Every entry in this file is a machine-learned estimate of what the listed functional would return, not a calculated or measured result. Some random noise has been added.

Going by ML-r²SCAN+rVV10, the interfacial work of separation (both surfaces relaxed, impurity retained by the one that binds it more strongly) for HfGeO₄ (112) (scheelite type) coated with Pb (111), with 1.50 ML of Mn at the boundary (remark: this method failed a lab check: a work of adhesion's change between two substrates) should be 1.31 J m⁻².
[ML-r²SCAN+rVV10] The work of separation (relaxed, with the impurity staying on whichever surface gives the lower energy) for the interface between Rh (111) and Al₂O₃ (0001) (corundum structure) containing 10.2 B atoms per square nanometre (remark: this method failed a lab check: a work of adhesion's change between two substrates) is about 1.6 J m⁻².
The ML-r²SCAN+rVV10 prediction for the relaxed separation work of Co (0001) on Ga₂O₃ (100) (β-gallia structure) with N at an areal density of 5.7 nm^-2 between them (remark: this method failed a lab check: a work of adhesion's change between two substrates) is 0.4 J m⁻².
The ML-r²SCAN prediction for the film-substrate work of separation (including relaxation, with the impurity remaining on the surface where it is more stable) of Mo-terminated SrMoO₃ (001) (cubic perovskite type) covered first with B at a coverage of 0.57 ML and then with Sb (0001) (remark: not checked against measurements) is 0.6 J m⁻².
The work of separation (relaxed separated slabs minus the joined interface, per unit area, with the impurity on its preferred side) that ML-r²SCAN+rVV10 assigns to Pt (111) on HfO₂ (1̄11) (baddeleyite structure) with 1/4 ML of F where the two meet (remark: this method failed a lab check: a work of adhesion's change between two substrates) is 1.4 J m⁻².
If ML-r²SCAN+rVV10 is used for a film of Sb (0001) on TiSi (210) (FeB type) with 8.2 atoms/nm² of Cr at the interface (remark: this method has passed no lab check, and failed one on pairs that react), the resulting relaxed work of separation is 2.03 J m⁻².
